Within ML-r²SCAN+rVV10, ordered Ba0.75Ca0.25Cl2 [I4/mmm, #139] is found to have an electron density-of-states effective mass of 1.2 m_0.